Estimated by a model fitted to DFT

ML-estimated r2SCAN+rVV10 gives the NiAl(110)/Pd2Si(10−11) (Fe2P structure) interface (remark: this method has passed no lab check, and failed one on pairs that react) a work of separation of 2.95 J/m^2.
ML-estimated r2SCAN+rVV10 gives an orthorhombic AlO2H(100)/orthorhombic ScAlO3(001) junction a work of separation of 1.94 J/m^2.
ML-estimated r2SCAN+rVV10 predicts that I4/mmm La2O2Te(102) on P4/nmm LaCuOS(001) has a work of separation of 1.19 J/m^2.
ML-estimated r2SCAN+rVV10 gives Imm2 Cu2SnTe3(010) on I-4 Ni3P(110) a work of separation of 1.36 J/m^2.
ML-estimated r2SCAN+rVV10 gives I4/mmm Pt2Si(112) on Fm-3m Pt(110) a work of separation of 4.25 J/m^2.
ML-estimated r2SCAN+rVV10 predicts that a cubic Mo3Ga(100)/orthorhombic Ag2BaSnS4(001) junction (remark: this method failed a lab check: work of separation) has a work of separation of 2.49 J/m^2.
ML-estimated r2SCAN+rVV10 gives a β-ThCl4(101)/cubic RuGe(110) junction a work of separation of 0.33 J/m^2.
ML-estimated r2SCAN+rVV10 predicts that a fcc Rh(111)/1T'-MoTe2(001) junction has a work of separation of 1.8 J/m^2.
ML-estimated r2SCAN+rVV10 gives Ce(111) on MoB(112) (α-MoB structure) (remark: this method has passed no lab check, and failed one on pairs that react) a work of separation of 3.38 J/m^2.
ML-estimated r2SCAN+rVV10 gives a delafossite PtCoO2(0001)/δ-UO3(100) junction (remark: this method failed a lab check: work of separation) a work of separation of 2.01 J/m^2.
ML-estimated r2SCAN+rVV10 gives 6H SiC(0001)B on Pnnm InS(101) a work of separation of 1.84 J/m^2.
ML-estimated r2SCAN+rVV10 predicts that a cubic K2O(111)/hexagonal Na3Sb(0001) junction has a work of separation of 0.54 J/m^2.
ML-estimated r2SCAN+rVV10 gives a hexagonal NbN(10-10)/tetragonal Ti4O5(100) junction a work of separation of 2.76 J/m^2.
ML-estimated r2SCAN+rVV10 predicts that a cubic YIr2(111)/tetragonal NbPd3(001) junction has a work of separation of 4.17 J/m^2.
ML-estimated r2SCAN+rVV10 predicts that an ε-GaSe(0001)/rhombohedral YOF(01-12) junction has a work of separation of 0.43 J/m^2.
ML-estimated r2SCAN+rVV10 predicts that a hexagonal Hf(0001)/rhombohedral PdCoO2(01-12) junction has a work of separation of 4.51 J/m^2.
ML-estimated r2SCAN+rVV10 predicts that a cubic YH2(111)/chalcopyrite MgGeP2(110) junction (remark: this method failed a lab check: work of separation) has a work of separation of 1.67 J/m^2.
ML-estimated r2SCAN+rVV10 gives a hexagonal Zr(0001)/zinc-blende AlSb(111)B junction (remark: this method failed a lab check: work of separation) a work of separation of 2.91 J/m^2.
ML-estimated r2SCAN+rVV10 gives a cubic FeCo(110)/hexagonal Ti(0001) junction a work of separation of 5.51 J/m^2.
ML-estimated r2SCAN+rVV10 predicts that P4/nmm LaOBr(001) on Fm-3m KF(100) has a work of separation of 0.15 J/m^2.
ML-estimated r2SCAN+rVV10 predicts that an orthorhombic PtSi(101)/δ-Ni2Si(101) junction has a work of separation of 3.57 J/m^2.
ML-estimated r2SCAN+rVV10 gives Pnma FeB(210) on P6/mmm TaB2(10-11) a work of separation of 3.04 J/m^2.
ML-estimated r2SCAN+rVV10 gives a WC-type MoP(0001)/cubic YSb(100) junction a work of separation of 2.68 J/m^2.
ML-estimated r2SCAN+rVV10 gives a bcc W(110)/L21 Co2FeAl(100) junction a work of separation of 5.16 J/m^2.